Estimates, from a fitted model

ML-estimated energy gap [electron volts]:
Al0.89Ga0.11N = 5.6
Sr<sub>2</sub>Ni<sub>0.9</sub>Cu<sub>0.1</sub>TeO<sub>6</sub> = 3.4
Ba4AlNaS6 = 3.5
TmH1.2Na1.8O3 [P63/m] = 5.1
SbRuS<sub>3</sub> = 0.8
BaGd<sub>2</sub>S<sub>4</sub> = 2.9
Ag<sub>0.02</sub>K<sub>0.98</sub>InSe<sub>2</sub> = 2.6
In<sub>0.3</sub>Ga<sub>0.7</sub>Ag<sub>1.75</sub>As<sub>5.75</sub>Se<sub>11</sub> = 1.4
Bi<sub>2</sub>Se<sub>0.98</sub>Te<sub>0.02</sub>O<sub>2</sub> [P-3m1, No. 164] = 1.0
Tb3In5S11.6O0.4 = 1.8
BaTa<sub>2</sub>P<sub>2</sub>O<sub>11</sub> = 4.0
KSbAs<sub>2</sub>S<sub>6</sub> [P2<sub>1</sub>, No. 4] = 2.1
Fe<sub>0.94</sub>Cu<sub>0.06</sub>Si = 0.17
Cu<sub>1.75</sub>Ag<sub>0.25</sub>SnS<sub>3</sub> [Cc, No. 9] = 1.1
GdTlTe2 [P63/mmc] = 1.1
Sr<sub>5</sub>Sn<sub>1.85</sub>Ge<sub>0.15</sub>As<sub>6</sub> = 0.63
CuBi(VS<sub>3</sub>)<sub>2</sub> = 0.53
Ba<sub>2</sub>ErAsO<sub>6</sub> [P2<sub>1</sub>/c, No. 14] = 4.5
Tm<sub>0.92</sub>Ho<sub>0.08</sub>VO<sub>4</sub> = 3.7
Hg0.5Cd0.5P4Cl2O6 [Pnma] = 4.6
Cd2BiPO6 = 3.3
Cs<sub>0.3</sub>Na<sub>0.7</sub>PbF<sub>3</sub> = 4.7
K<sub>3</sub>HoS<sub>3</sub>O<sub>12</sub> = 7.3
K2ZnO2 = 3.7